# Properties predicted by machine learning for materials that may not exist (not first-principles results)

With ML-r2SCAN meta-GGA, we obtain for Ti<sub>2</sub>GeAg<sub>3</sub> (P-3c1) an estimated band gap of 0.00 eV.
With ML-r2SCAN+rVV10, we obtain for C<sub>3</sub>H<sub>11</sub>NO<sub>7</sub>As<sub>2</sub>Zn (P-1) an estimated band gap of 4.75 eV.
With ML-r2SCAN meta-GGA, we obtain for ordered ZnSn<sub>0.5</sub>Si<sub>0.5</sub>P<sub>2</sub> (I-4) an estimated band gap of 1.50 eV.
With ML-r2SCAN+rVV10, we obtain for ordered Cs<sub>0.25</sub>K<sub>1.75</sub>NaInF<sub>6</sub> (Fm-3m) an estimated band gap of 6.23 eV.
Calculations on Ba4Ga4SnTe12 (P-421c) with ML-r2SCAN+rVV10 yield an estimated band gap of 0.83 eV.
Calculations on Sc4Hf2Sn3C3 (C2/c) with ML-r2SCAN meta-GGA yield an estimated band gap of 0.00 eV.
With ML-r2SCAN meta-GGA, we obtain for Y3LuSn4F28 (Pc) an estimated band gap of 5.58 eV.
With ML-r2SCAN meta-GGA, we obtain for RuCuZn (P4/nmm) an estimated band gap of 0.00 eV.
With ML-r2SCAN+rVV10, we obtain for KIr<sub>2</sub>Sn<sub>2</sub> (I4/mmm) an estimated band gap of 0.00 eV.
Calculations on Mg3Be12Pr2N12 (P-31m) with ML-r2SCAN meta-GGA (remark: 4f levels left out) yield an estimated band gap of 2.16 eV.
With ML-r2SCAN meta-GGA, we obtain for Ag<sub>2</sub>BeGeSe<sub>4</sub> (Pc) an estimated band gap of 1.28 eV.
Calculations on KLiThS<sub>3</sub> (Cmcm) with ML-r2SCAN+rVV10 yield an estimated band gap of 3.15 eV.
Calculations on Ni<sub>2</sub>BaSe<sub>6</sub> (C2/m) with ML-r2SCAN+rVV10 yield an estimated band gap of 0.00 eV.
Calculations on HfTaPt6 (P63/mmc) with ML-r2SCAN meta-GGA yield an estimated band gap of 0.00 eV.
Calculations on Sc<sub>6</sub>Be<sub>2</sub>OI (Fm-3m) with ML-r2SCAN meta-GGA yield an estimated band gap of 0.00 eV.
Calculations on Sb<sub>4</sub>Ca<sub>3</sub> (C222<sub>1</sub>) with ML-r2SCAN+D4 yield an estimated band gap of 0.04 eV.